Learned estimates of DFT results for possibly hypothetical materials:

1. V3Sb on GaP(110): ML-r²SCAN with HSE06 band edges (remark: this method failed a lab check) n-type Schottky barrier height 1.2 eV
2. 6H-SiC (0001)–Ni2Si interface: ML-r²SCAN with HSE06 band edges (remark: this method failed a lab check) n-type Schottky barrier height 1.3 eV
3. H-terminated diamond (110)–CuS2 interface: ML-r²SCAN with HSE06 band edges (remark: this method failed a lab check) n-type Schottky barrier height 4.9 eV
4. GaN (000-1)–LaPb3 interface: ML-r²SCAN with HSE06 band edges (remark: this method failed a lab check) n-type Schottky barrier height 1.2 eV
5. ZnTe (110)–Rh2P interface: ML-r²SCAN with HSE06 band edges (remark: this method failed a lab check) n-type Schottky barrier height 1.2 eV
6. Si (001)–MgY interface: ML-r²SCAN with HSE06 band edges (remark: this method failed a lab check) n-type Schottky barrier height 0.1 eV
7. H-terminated diamond (001)–PdIn interface: ML-r²SCAN with HSE06 band edges (remark: this method failed a lab check) n-type Schottky barrier height 4.9 eV
8. SiGe (110)–La2Ni3 interface: ML-r²SCAN with HSE06 band edges (remark: this method failed a lab check) n-type Schottky barrier height 0.7 eV
9. InP (110)–Ta2C interface: ML-r²SCAN with HSE06 band edges (remark: this method failed a lab check) n-type Schottky barrier height 0.2 eV
10. 4H-SiC (000-1)–LaTe interface: ML-r²SCAN with HSE06 band edges (remark: this method failed a lab check) n-type Schottky barrier height 2.6 eV
11. Si (110)–Mg2Er interface: ML-r²SCAN with HSE06 band edges (remark: this method failed a lab check; 4f levels left out) n-type Schottky barrier height 0.4 eV
12. c-BN (001)–ScPd2Ga interface: ML-r²SCAN with HSE06 band edges (remark: this method failed a lab check) n-type Schottky barrier height 3.1 eV
13. V2Ga5 on GaAs(001): ML-r²SCAN with HSE06 band edges (remark: this method failed a lab check) n-type Schottky barrier height 0.6 eV
14. ScPd3 on AlGaN2(10-10): ML-r²SCAN with HSE06 band edges (remark: this method failed a lab check) n-type Schottky barrier height 1.8 eV
15. BeTe (001)–TiPt8 interface: ML-r²SCAN with HSE06 band edges (remark: this method failed a lab check) n-type Schottky barrier height 2.1 eV
16. MgY on AlGaN2(000-1): ML-r²SCAN with HSE06 band edges (remark: this method failed a lab check) n-type Schottky barrier height 1.6 eV
17. InAlAs2 (110)–TiGa3 interface: ML-r²SCAN with HSE06 band edges (remark: this method failed a lab check) n-type Schottky barrier height 0.5 eV
18. α-Ga2O3 (11-20)–FeB4 interface: ML-r²SCAN with HSE06 band edges (remark: this method failed a lab check) n-type Schottky barrier height 0.2 eV
19. β-Ga2O3 (-201)–TiB2 interface: ML-r²SCAN with HSE06 band edges (remark: this method failed a lab check) n-type Schottky barrier height -0.2 eV
20. LaTe on Si(001), with segregated Hf: ML-r²SCAN with HSE06 band edges (remark: this method failed a lab check) n-type Schottky barrier height 0.3 eV
21. H-terminated diamond (111)–V2AlC interface: ML-r²SCAN with HSE06 band edges (remark: this method failed a lab check) n-type Schottky barrier height 4.9 eV
22. Y5Si3 on F-terminated diamond(110): ML-r²SCAN with HSE06 band edges (remark: this method failed a lab check) n-type Schottky barrier height 0.7 eV
23. GaN (10-10)–PdSn interface: ML-r²SCAN with HSE06 band edges (remark: this method failed a lab check) n-type Schottky barrier height 1.3 eV
24. Ga2AsP (110)–PtAl2 interface: ML-r²SCAN with HSE06 band edges (remark: this method failed a lab check) n-type Schottky barrier height 1.1 eV